Estimates only: a machine-learned model predicted what each named method would give, and no value below is a calculation or measurement. Some random noise has been added.

The film-substrate work of separation (including relaxation, with the impurity remaining on the surface where it is more stable) that ML-r2SCAN assigns to a film of yttrium(0001) on yttrium fluoride (010) with 4.5e14 atoms/cm² of boron at the interface (remark: not checked against measurements) is about 0.7 J m⁻².
In this work, the work of separation after relaxation for an interface holding hydrogen at 7.0 atoms per nm² between rhenium(0001) and rutile-type titanium dioxide (101) (remark: this method failed a lab check: a work of adhesion's change between two substrates) at the ML-r2SCAN+rVV10 level is 1.2 J m⁻².
The predicted segregation energy for a substitutional carbon atom at the plane of contact between platinum and germanium(001) (remark: an idealized interface), using ML-r2SCAN, is -1.0 eV.
Result for a layer of gallium(010) on a substrate of tungsten disilicide (101) with 2.5 atoms/nm² of silicon sandwiched between them (remark: this method has passed no lab check, and failed one on pairs that react), ML-r2SCAN+rVV10 level, relaxed work of separation (impurity left on the energetically preferred surface): 2.0 J m⁻².
Here the relaxed work of adhesion for Sr-terminated SrVO3(001) coated with tungsten(110), with 0.83 ML of oxygen at the boundary (remark: not checked against measurements) is given by ML-r2SCAN as 1.2 J m⁻².
